Formula & Space group & Method & Plasma energy [eV] \\
\hline
monoclinic Y$_4$AlSi$_4$ & #12 & ML-r2SCAN & 2.88 \\
rhombohedral VCo$_4$Be$_3$ & #166 & ML-r2SCAN & 3.36 \\
cubic TiNbMoIr & #216 & ML-r2SCAN & 3.38 \\
rhombohedral Mg$_{12}$Ni$_2$Sn$_4$Bi$_3$ & #160 & ML-r2SCAN & 2.50 \\